Task: estimate the ML-r2SCAN result for zirconium niobium vanadium boride (Zr2NbV5B2) (P4/mbm).
Answer: interband ε2 averaged over 800–2500 nm 43

Task: estimate the ML-r2SCAN result for Rb2CoF8 (C2/m).
Answer: n-type DOS effective mass 26 m_e

Task: estimate the ML-r²SCAN+U result for barium cobalt fluoride (Ba2CoF6) (Cmce).
Answer: n-type DOS effective mass 27 m_e

Task: estimate the ML-r2SCAN result for WIrAg8 intermetallic (P-31c).
Answer: interband ε2 averaged over 800–2500 nm 46